amorphous SiO₂–HfO₂ dielectric stack incorporating an interlayer of neodymium oxide by ML-r2SCAN (remark: a learned potential made the glass; this method failed a lab check; the HfO2 is largely crystalline) => threshold-voltage change (ΔVTH) -0.574 V
amorphous SiO2/HfO2 with an oxide layer of Sc, at 10.9×10¹⁴ cations/cm² by ML-r2SCAN (remark: a learned potential made the glass; this method failed a lab check; the HfO2 is largely crystalline) => threshold-voltage change (ΔVTH) -0.118 V
stack with a mixed oxide of barium (50%) and vanadium (50%) between amorphous SiO₂ and amorphous HfO₂ by ML-r2SCAN (remark: a learned potential made the glass; this method failed a lab check; the HfO2 is largely crystalline) => threshold-voltage change (ΔVTH) -0.775 V
stack with a mixed oxide of cerium (75%) and thulium (25%) between amorphous SiO₂ and amorphous HfO₂ by ML-r2SCAN (remark: a learned potential made the glass; this method failed a lab check; the HfO2 is largely crystalline) => threshold-voltage change (ΔVTH) -0.428 V
amorphous SiO2/HfO2 with an oxide layer of 75% Sr and 25% Ta by ML-r2SCAN (remark: a learned potential made the glass; this method failed a lab check; the HfO2 is largely crystalline) => threshold-voltage change (ΔVTH) -0.932 V
stack with Zn oxide between amorphous SiO₂ and amorphous HfO₂ at a coverage of 10.9×10¹⁴ cations/cm² by ML-r2SCAN (remark: a learned potential made the glass; this method failed a lab check; the HfO2 is largely crystalline) => threshold-voltage change (ΔVTH) -0.343 V
stack with a mixed oxide of dysprosium (50%) and gadolinium (50%) between amorphous SiO₂ and amorphous HfO₂ by ML-r2SCAN (remark: a learned potential made the glass; this method failed a lab check; the HfO2 is largely crystalline) => threshold-voltage change (ΔVTH) -0.416 V
stack with a mixed oxide of vanadium (75%) and boron (25%) between amorphous SiO₂ and amorphous HfO₂ by ML-r2SCAN (remark: a learned potential made the glass; this method failed a lab check; the HfO2 is largely crystalline) => threshold-voltage change (ΔVTH) -0.206 V
stack with B oxide between amorphous SiO₂ and amorphous HfO₂ at a coverage of 3.6×10¹⁴ cations/cm² by ML-r2SCAN (remark: a learned potential made the glass; this method failed a lab check; the HfO2 is largely crystalline) => threshold-voltage change (ΔVTH) -0.140 V
amorphous SiO2/HfO2 with an oxide layer of 75% Y and 25% Ta by ML-r2SCAN (remark: a learned potential made the glass; this method failed a lab check; the HfO2 is largely crystalline) => threshold-voltage change (ΔVTH) -0.284 V
stack with a mixed oxide of actinium (50%) and thallium (50%) between amorphous SiO₂ and amorphous HfO₂ by ML-r2SCAN (remark: a learned potential made the glass; this method failed a lab check; the HfO2 is largely crystalline) => threshold-voltage change (ΔVTH) -0.909 V
stack with a mixed oxide of germanium (50%) and uranium (50%) between amorphous SiO₂ and amorphous HfO₂ by ML-r2SCAN (remark: a learned potential made the glass; this method failed a lab check; the HfO2 is largely crystalline) => threshold-voltage change (ΔVTH) -0.202 V
SiO₂/HfO₂ (amorphous, oxide dipole layer with Nb/Zr = 50/50, Nb + Zr dose: 10.9×10¹⁴ atoms/cm²) by ML-r2SCAN (remark: a learned potential made the glass; this method failed a lab check; the HfO2 is largely crystalline) => threshold-voltage change (ΔVTH) -0.114 V
stack with a mixed oxide of scandium (50%) and calcium (50%) between amorphous SiO₂ and amorphous HfO₂ by ML-r2SCAN (remark: a learned potential made the glass; this method failed a lab check; the HfO2 is largely crystalline) => threshold-voltage change (ΔVTH) -0.523 V
stack with a mixed oxide of lanthanum (75%) and sodium (25%) between amorphous SiO₂ and amorphous HfO₂ by ML-r2SCAN (remark: a learned potential made the glass; this method failed a lab check; the HfO2 is largely crystalline) => threshold-voltage change (ΔVTH) -0.968 V
SiO₂/HfO₂ (amorphous, oxide dipole layer with Yb/Tm = 50/50, Yb + Tm dose: 3.6×10¹⁴ atoms/cm²) by ML-r2SCAN (remark: a learned potential made the glass; this method failed a lab check; the HfO2 is largely crystalline) => threshold-voltage change (ΔVTH) -0.271 V
SiO₂/HfO₂ (amorphous, oxide dipole layer with Pm/Ti = 50/50, Pm + Ti dose: 3.6×10¹⁴ atoms/cm²) by ML-r2SCAN (remark: a learned potential made the glass; this method failed a lab check; the HfO2 is largely crystalline) => threshold-voltage change (ΔVTH) -0.282 V
stack with a mixed oxide of indium (75%) and aluminum (25%) between amorphous SiO₂ and amorphous HfO₂ by ML-r2SCAN (remark: a learned potential made the glass; this method failed a lab check; the HfO2 is largely crystalline) => threshold-voltage change (ΔVTH) -0.096 V
stack with a mixed oxide of strontium (75%) and dysprosium (25%) between amorphous SiO₂ and amorphous HfO₂ by ML-r2SCAN (remark: a learned potential made the glass; this method failed a lab check; the HfO2 is largely crystalline) => threshold-voltage change (ΔVTH) -1.004 V
amorphous SiO2/HfO2 with an oxide layer of 75% Gd and 25% Na by ML-r2SCAN (remark: a learned potential made the glass; this method failed a lab check; the HfO2 is largely crystalline) => threshold-voltage change (ΔVTH) -0.849 V
stack with a mixed oxide of silver (75%) and lithium (25%) between amorphous SiO₂ and amorphous HfO₂ by ML-r2SCAN (remark: a learned potential made the glass; this method failed a lab check; the HfO2 is largely crystalline) => threshold-voltage change (ΔVTH) -0.979 V
stack with a mixed oxide of titanium (75%) and radium (25%) between amorphous SiO₂ and amorphous HfO₂ by ML-r2SCAN (remark: a learned potential made the glass; this method failed a lab check; the HfO2 is largely crystalline) => threshold-voltage change (ΔVTH) -0.479 V
amorphous SiO2/HfO2 with an oxide layer of 75% Zr and 25% Rb by ML-r2SCAN (remark: a learned potential made the glass; this method failed a lab check; the HfO2 is largely crystalline) => threshold-voltage change (ΔVTH) -0.674 V
stack with a mixed oxide of tungsten (75%) and scandium (25%) between amorphous SiO₂ and amorphous HfO₂ by ML-r2SCAN (remark: a learned potential made the glass; this method failed a lab check; the HfO2 is largely crystalline) => threshold-voltage change (ΔVTH) -0.156 V